Sr2Au3Sn (Pmm2); ML-r²SCAN; bulk over shear modulus: 2.52
Co5AgSe (No. 123); ML-r²SCAN; highest plasma frequency: 4.58 eV
Gd(HCO2)3 (No. 160); ML-r²SCAN; largest longitudinal e: 0.37 C/m²
Ir3Si4(100) [Pnma] deposited on Hf3Al3C5(0001) [P63/mmc]; ML-r2SCAN+rVV10; shortest distance across: 2.31 Å